Estimates for ideal, clean interfaces

With ML-r2SCAN+rVV10, we obtain for a Pnma HfSi(210)/Pm-3m Cu3Au(100) junction a work of separation (WoS) of 3.41 J/m2. Calculations on a Fm-3m TaC(100)/C2/c LaNbO4(110) junction with ML-r2SCAN+rVV10 (remark: this method failed a lab check: work of separation) yield a work of separation (WoS) of 1.01 J/m2. With ML-r2SCAN+rVV10, we obtain for a Pm-3m NiAl(111)/P63/mmc MoTe2(0001) junction (remark: this method failed a lab check: work of separation) a work of separation (WoS) of 1.08 J/m2. Calculations on a Fd-3m PrPt2(100)/Im-3m K(111) junction with ML-r2SCAN+rVV10 yield a work of separation (WoS) of 1.18 J/m2. With ML-r2SCAN+rVV10, we obtain for a C2/m Ta2Te3(20-1)/I4/mmm NbGa3(112) junction a work of separation (WoS) of 0.82 J/m2. With ML-r2SCAN+rVV10, we obtain for Os(0001) on MgSiN2(100) (β-NaFeO2 structure) (remark: this method failed its lab check) an interfacial cleavage energy of 2.57 J/m2. With ML-r2SCAN+rVV10, we obtain for Cmc21 Al4CO4(110) on C2/c ZnSiO3(100) a work of separation (WoS) of 2.04 J/m2. Calculations on a P42/mnm MnF2(100)/I4/mmm Ca4Sb2O(001) junction with ML-r2SCAN+rVV10 yield a work of separation (WoS) of 0.89 J/m2.